Neural-network predictions for possibly hypothetical materials (not simulated directly):

CaTa2O6 in P42/mnm, Ca/Ta site exchange, charge: 0 by ML-DFT-r2SCAN → energy required to interchange two atoms on nearby lattice sites 2.04 eV
YTaGeH in P4/nmm, Ta/Ge site exchange, charge: 0 by ML-r2SCAN+rVV10 → energy required to interchange two atoms on nearby lattice sites 3.81 eV
Na8SnAs4 in Fd-3m, Na/Sn site exchange, charge: 0 by ML-r2SCAN+rVV10 → energy required to interchange two atoms on nearby lattice sites 1.84 eV
CaSiO3 in P-1, Si and Ca on each other's sites, charge: 0 by ML-DFT-r2SCAN → energy required to interchange two atoms on nearby lattice sites 4.82 eV